rhombohedral elemental bismuth (No. 166), dilute limit of Co doping by ML-r²SCAN+rVV10 -> dissolution energy from the elemental solute 2.28 eV
cubic Mg2Pd6B (No. 225) by ML-r2SCAN -> Drude plasma frequency 4.29 eV
monoclinic AgInTeS (No. 9) by ML-r²SCAN+rVV10 -> isotopically pure average lattice thermal conductivity at 300 K (r2SCAN, BTE) 0.84 W/(m·K)
triclinic CuB2Te14Pt7 (No. 1) by ML-r2SCAN -> bulk resistivity at room temperature 79 μΩ-cm
triclinic Ag4SnSe5 (No. 1), at 300 K by ML-r²SCAN+rVV10 -> phonon thermal conductivity of the isotopically pure crystal 0.35 W/(m·K)
double-layer Ta3SI7 by ML-r²SCAN+rVV10 (remark: this method failed a lab check) -> interlayer separation energy 0.262 J/m²
Al0.875Ga0.125P0.5625Sb0.4375–In0.125Al0.875As0.6875P0.3125 heterointerface on a (110) Cd0.625Mg0.375S substrate by ML-HSE06 with spin–orbit coupling (remark: this method failed a lab check) -> barrier height for electrons going from Al0.875Ga0.125P0.5625Sb0.4375 to In0.125Al0.875As0.6875P0.3125 -0.01 eV
triclinic Ga2NiGeTeS4 (No. 2) by ML-r²SCAN+rVV10 -> αV/3 at 300 K 10.1 ppm/°C
tetragonal ZrPt7Ga16 (No. 139) by ML-r2SCAN -> shear modulus μ 26.5 GPa
tetragonal MnTmNbO6 (No. 102) by ML-r²SCAN+U -> hole effective mass mh* 2.35 m0
MgCd2S3 (Imm2), Fe on Cd's site, in the growth that favours it most by ML-r²SCAN+rVV10 with HSE06 band edges (remark: further charges may be stable) -> defect formation energy E^f for a mid-gap Fermi level 0.23 eV
rhombohedral MgTi2W2TaC6 (No. 160) by ML-r2SCAN -> bulk resistivity at room temperature 88 μΩ-cm
KNb0.25Sb0.75O3–KNbO3 heterointerface on a (001) YInO3 substrate by an ML model of a dielectric-dependent hybrid with spin–orbit coupling (remark: this method failed a lab check) -> barrier height for electrons going from KNb0.25Sb0.75O3 to KNbO3 0.33 eV
orthorhombic ScMo2C(331) surface (No. 63) by ML-RPBE -> RPBE adsorption energy of H -1.00 eV
SrSn2As2(0001) (R-3m)/CuGaS2(101) (I-42d) by ML-r²SCAN+rVV10 with HSE06 band edges (remark: this method failed a lab check) -> n-type Schottky barrier 0.91 eV
cubic Tb6RuPo2(110) surface (No. 225) by ML-r²SCAN+rVV10 -> work function Φ 3.11 eV
TiCo2 on a Ge(100) substrate by ML-r²SCAN with HSE06 band edges (remark: this method failed a lab check) -> n-type Schottky barrier 0.46 eV
NiSi2(110)/ML BiOI by ML-r²SCAN+rVV10 with HSE06 band edges (remark: this method failed a lab check) -> n-type Schottky barrier -0.22 eV
TiN(100)/ML phosphorene by ML-r²SCAN+rVV10 -> unrelaxed work of separation W_sep 0.93 J/m²
tetragonal AgH2PSe4 (No. 121) by ML-HSE06 -> formation energy per atom -0.10 eV per atom
monoclinic CsErCl4(010) surface (No. 13), from the bulk band edges by ML-r²SCAN+rVV10 (remark: 4f levels left out) -> VBM depth below vacuum 7.18 eV
Hf3H2Te2 (I41/acd) by ML-r2SCAN -> formation energy per atom -0.66 eV per atom
monoclinic K2As2OF10 (No. 14) by ML-r2SCAN -> electron effective mass m* 0.97 m0
trigonal Ca26ThC27Se9(11-20) surface (No. 156) by ML-r2SCAN -> surface energy 0.86 J/m²